Estimates, from a fitted model

# ML-estimated band gap [electron-volts]; ML-estimated melting point [K]; ML-estimated formation enthalpy [eV/atom]; ML-estimated Debye temperature [kelvin]; ML-estimated high-frequency dielectric constant
RbEuGeS₄ (P2₁) 1.7, 1138, -1.37, 200, 5.2
AgB3O21Si3Zn10 4.2, 1472, -2.25, 440, 3.00
GdAg₃S₃ 1.8, 1283, -0.91, 200, 7.6
Ba₂O₆SrW 3.6, 2377, -2.97, 300, 4.07
SbCr₀.₉₇In₀.₀₃S₃ 1.0, 1082, -0.60, 280, 11.1
SrZr₀.₉₉₈Mo₀.₀₀₂O₃ 5.4, 2958, -3.67, 540, 4.12
MgP₀.₀₅Bi₀.₉₅CO₄F 3.9, 1230, -2.13, 400, 3.45
Pr₃Cr₂Cl₃O₉ 2.0, 1348, -2.69, 300, 3.96
In2CoSe4 1.3, 1234, -0.56, 190, 7.4
LaSm₃S₆ 2.2, 1927, -2.38, 290, 6.9
Rb₂InAgBr₆ 2.4, 780, -1.35, 150, 3.74
Ag₄Si₂HgSe₇ 1.6, 990, -0.33, 170, 7.4
CsDy0.9Sb0.1SiS4 3.2, 1376, -1.60, 210, 4.56
BeZn2.9Hg0.1Se4 2.9, 1566, -0.85, 290, 6.0
Si₀.₈Ge₀.₂Se₂ 2.3, 999, -0.53, 200, 5.6
C₀.₉₈B₀.₀₂ 4.5, 2194, -0.01, 1900, 5.8